Machine-learning estimates, not calculations

| crystal | theory | remark | work of separation [J/m²] |
|---|---|---|---|
| P6_3/mmc Hf(0001)/P6_3/mmc CuScO2(11-20) interface | surrogate r²SCAN+rVV10 | this method failed a lab check: work of separation | 2.5 |
| F-43m CdS(110)/I-4 ZnGa2Te4(100) interface | surrogate r²SCAN+rVV10 | - | 0.2 |
| P4/mmm CuAu(110)/I4/mmm Ca4As2O(001) interface | surrogate r²SCAN+rVV10 | this method failed a lab check: work of separation | 1.3 |
| Fm-3m LaTe(100) on R-3m YOF(01-12) | surrogate r²SCAN+rVV10 | this method failed a lab check: work of separation | 0.8 |
| P4/mmm MnPt(101)/C2/c Ta2O5(100) interface | surrogate r²SCAN+rVV10 | this method failed a lab check: work of separation | 1.3 |
| I4_1md TaAs(101)/Fm-3m CsF(100) interface | surrogate r²SCAN+rVV10 | this method failed a lab check: work of separation | 0.2 |
| R-3m AgScO2(0001)/Fm-3m NaF(100) interface | surrogate r²SCAN+rVV10 | - | 0.5 |
| Pnma NiSi(001)/Pnma TiSi(210) interface | surrogate r²SCAN+rVV10 | - | 3.2 |
| P-43m Cu3TaTe4(110)/Cmc2_1 BaZnF4(010) interface | surrogate r²SCAN+rVV10 | - | 0.4 |
| P-3m1 HfTe2(0001)/I-42d CaGeN2(110) interface | surrogate r²SCAN+rVV10 | this method failed a lab check: work of separation | 0.4 |
| R-3m PtCoO2(01-12)/C2/m NbAs2(20-1) interface | surrogate r²SCAN+rVV10 | - | 1.8 |
| P6_3/mmc Zr2InN(0001)/Pm-3m ScPt3(111) interface | surrogate r²SCAN+rVV10 | - | 4.7 |